crystalline MoScN2/a-Al2O3 interface, interfacial oxygen 2 nm⁻² by ML-r2SCAN (remark: a learned potential made the glass; this method failed a lab check) -> effective work function 4.80 eV
Ca3Pd on amorphous HfO2 by ML-r2SCAN (remark: a learned potential made the glass; this method failed a lab check) -> effective work function 3.25 eV
Pd3In/a-HfO2 interface by ML-r2SCAN (remark: a learned potential made the glass; this method failed a lab check) -> effective work function 4.56 eV
Al3Ta on amorphous HfO2 with 7 O/nm² between them by ML-r2SCAN (remark: a learned potential made the glass; this method failed a lab check) -> effective work function 3.52 eV
Ti3Ag/a-Al2O3 interface by ML-r2SCAN (remark: a learned potential made the glass; this method failed a lab check) -> effective work function 3.77 eV
crystalline Ag3Ta/a-HfO2 interface, interfacial oxygen 4.5 nm⁻² by ML-r2SCAN (remark: a learned potential made the glass; this method failed a lab check) -> effective work function 4.52 eV
WSi/a-SiO2 interface by ML-r2SCAN (remark: a learned potential made the glass; this method failed a lab check) -> effective work function 4.37 eV
crystalline Pt3Tc/a-HfO2 interface, interfacial oxygen 2 nm⁻² by ML-r2SCAN (remark: a learned potential made the glass; this method failed a lab check) -> effective work function 5.31 eV